Formula, Functional, Remark, n-type SBH [eV]
SrMg(110)/ZrMo2O8(20-1), ML-r²SCAN+rVV10 with HSE06 band edges, this method failed a lab check, 0.3
Cu(100)/YOF(0001), ML-r²SCAN+rVV10 with HSE06 band edges, this method failed a lab check, 2.9
Bi3Se4(0001)/rhombohedral GeTe(11-20), ML-r²SCAN+rVV10 with HSE06 band edges, this method failed a lab check, 0.6
Ni2Ge(001)/LiCoO2(10-14), ML-r²SCAN+rVV10 with HSE06 band edges, this method failed a lab check, 1.8